| crystal | space group | theory | CBM effective mass [mₑ] |
|---|---|---|---|
| Cd₄Ag₂Ge₃B₂Ir₂S₁₁ | C2 | ML-r²SCAN | 0.33 |